Please note that all values here are machine-learned estimates of the indicated method's results, not actual calculations or measurements. Some random noise has been added.

When an interstitial Ni atom at the buried interface of ErBi-covered Si (111) (remark: an idealized interface) is treated with ML-predicted r2SCAN meta-GGA, the best-site segregation energy is -1.48 eV.
System: the complex formed by selenium on a lattice site and ruthenium on a lattice site in Si-I; functional: ML-predicted HSE06 hybrid DFT; binding energy (positive if they attract) (between neutral defects): 1.98 eV.
If ML-predicted HSE06 hybrid DFT is used for a nearest-neighbor O_i–P_Ge pair in zinc-blende Si0.5Ge0.5 (F-43m, atomically ordered alloy), the resulting Eb (isolated defects minus complex) for neutral pair from neutral constituents is about 0.41 eV.
The binding energy for neutral defects (energy released on pairing) obtained with ML-predicted HSE06 hybrid DFT for the Ca-F pair (CaGe–FO) in rutile germania (P4_2/mnm) is 3.70 eV.
ML-predicted HSE06 hybrid DFT predicts the association energy (> 0 is attractive) for neutral pair from neutral constituents for the complex formed by the cobalt interstitial and arsenic replacing aluminum in alpha-aluminum oxide to be 1.91 eV.
For reference, the ML-predicted HSE06 hybrid DFT binding energy (positive if they attract) (between neutral defects) for a Zn–Hf defect pair (Znᵢ–Hfᵢ) in alpha-quartz SiO₂ (P3₂21, trigonal) is about 1.41 eV.
With exchange and correlation described by ML-predicted r2SCAN meta-GGA, the work of separation (relaxed, with the impurity staying on whichever surface gives the lower energy) for Ag (111)/Ti-terminated Ti₂SC (0001) (211 MAX type) with C impurities at 4.8e14 cm⁻² between film and substrate (remark: not checked against measurements) is 2.1 J m-2.
With ML-predicted r2SCAN meta-GGA, the dopant segregation energy (best interface site relative to the semiconductor interior, negative if the interface is preferred) for Te at a site normally held by Si sitting between the MoN (rock salt) film and the Si (100) surface (remark: an idealized interface) is -1.3 eV.
The ML-predicted HSE06 hybrid DFT functional places the pair binding energy for neutral pair from neutral constituents (positive means attraction) for Mo_i–Ru_i in zinc-blende ZnS (No. 216) at 2.5 eV.
The segregation energy per atom (most stable interface position minus a position inside the semiconductor) obtained with ML-predicted r2SCAN meta-GGA for the TaSi₂/Ge (110) interface with one B atom in place of a host Ge atom (remark: an idealized interface) is about -0.3 eV.
For a system consisting of Cd (0001) bonded to V-terminated VB₂ (0001) (aluminium diboride type) with Zr impurities at 5.6e14 cm⁻² in between (remark: not checked against measurements), the ML-predicted r2SCAN meta-GGA relaxed work of separation is 2.3 J m-2.
ML-predicted r2SCAN+rVV10 | an interface holding 2.9e14 atoms/cm² of Ti between Cu (111) and TaN-terminated TaN (112̄1) (ε-TaN structure) (remark: this method has passed no lab check, and failed one on pairs that react) | relaxed work of separation (cost per unit area of detaching the film, with the impurity on the more favourable face) | 3.2 J m-2
